Approximate values from a learned model for possibly hypothetical materials.

With an ML model of a dielectric-dependent hybrid + SOC, we obtain for Sr0.5Pb0.5TiO3/PbHf0.25Ti0.75O3 on NaNbO3(001) (remark: this method failed a lab check) an electron barrier from the first layer into the second of -0.14 eV.

Calculations on N vacancy (V_N) diffusion in hafnium nitride (space group #225) (path: the easiest) with ML-r²SCAN on a learned potential's paths yield a migration barrier of 3.29 eV.

With ML-r2SCAN, we obtain for InFeRuMg (space group #216) a shear modulus of 47.6 GPa.

Calculations on the (121) surface of Y2Cu2In (space group Immm) with ML-r2SCAN yield a work function of 3.56 eV.

With ML-HSE06, we obtain for Ga2ZrO5 (space group #12) an estimated band gap of 4.96 eV.

Calculations on ScGa3Co3Cu3Bi2 (space group #63) with ML-r2SCAN yield a formation energy of -0.13 eV per atom.

Calculations on an amorphous SiO2/HfO2 stack with an oxide layer whose cations are 75% gallium and 25% barium with ML-r2SCAN (remark: a learned potential made the glass; this method failed a lab check; the HfO2 is largely crystalline) yield a threshold shift of -0.409 V.

With ML-r2SCAN, we obtain for YPdF5(010) surface (space group #2) a surface energy of 0.44 J/m².

With ML-r2SCAN, we obtain for a neutral O vacancy in Ag2Zn3O4 (space group R-3m) (O-rich) a formation energy of 2.49 eV.

Calculations on Sc3Pt4Si2 (space group #189) with ML-r2SCAN yield an estimated band gap of 0.00 eV.

With ML-r2SCAN, we obtain for Y8FeAg2(100) surface (space group #12) a work function of 2.92 eV.

With ML-r²SCAN+rVV10 with HSE06 band edges, we obtain for monolayer WSSe (Se side down) on a RhTe2 electrode (remark: this method failed a lab check) an electron barrier of 1.48 eV.

With ML-r²SCAN+rVV10, we obtain for Ra2AuI7(010) surface (space group #2) an ionization potential of 6.26 eV.

With ML-r2SCAN, we obtain for Fr9Cs3Ga4H24 (space group #148) a hole mass of 4.1 m_e.

Calculations on Cr(110) on LiTaO3(10−10) (lithium niobate structure) with ML-r²SCAN+rVV10 (remark: this method failed a lab check) yield a work of separation of 1.78 J/m².

With ML-HSE06 + SOC, we obtain for Al0.875Ga0.125As0.9375P0.0625/Si0.40625Ge0.5Sn0.09375 on Si0.75Ge0.25(001) (remark: this method failed a lab check) an electron barrier from the first layer into the second of -0.02 eV.

Calculations on Sr3USc2P6 (space group #12) (temperature: 300 K) with ML-r2SCAN yield an isotopically pure lattice thermal conductivity of 7.1 W/(m K).

Calculations on C12H30Br8S6Ta (space group #2) with ML-HSE06 yield an estimated band gap of 1.96 eV.

With ML-r²SCAN+rVV10, we obtain for the (Cd_Zn + Zn_Cd) defect complex in CdZn2Se3 (space group #9) (charge: 0) an energy to exchange two nearby atoms of 0.00 eV.

With ML-r2SCAN, we obtain for YScO2(O2) (space group #8) a mean lattice thermal conductivity with one isotope of each element at 300 K by the Boltzmann equation in r2SCAN of 12.2 W/(m K).

Calculations on SrLi2P4O12 (space group #111) with ML-HSE06 yield an electronic permittivity of 2.37.

With ML-r2SCAN, we obtain for GeTa2F6 (space group #60) (remark: without LO-TO splitting) a highest zone-center phonon frequency of 602 cm⁻¹.

Calculations on Bi4Ga2O9(31-1) surface (space group #15) with ML-r2SCAN yield a surface energy of 0.50 J/m².

Calculations on a dilute solid solution of aluminum in body-centered cubic tantalum with ML-r2SCAN yield a heat of solution from its element of -0.41 eV.